| crystal | method | remark | band offset VBM(first layer) − VBM(second layer) [eV] |
|---|---|---|---|
| Hg₀.₃₁₂₅Mg₀.₆₈₇₅S₀.₀₆₂₅Se₀.₉₃₇₅–InAs₀.₆₂₅P₀.₃₇₅ heterointerface, (001) orientation, at the in-plane lattice constant of InP | ML-HSE06 + SOC | this method failed a lab check | -0.97 |
| Al0.6875Ga0.3125As0.75P0.25/Al0.5Ga0.5As0.3125Sb0.6875 on AlAs0.9375Sb0.0625(001) | ML-HSE06 + SOC | this method failed a lab check | -1.04 |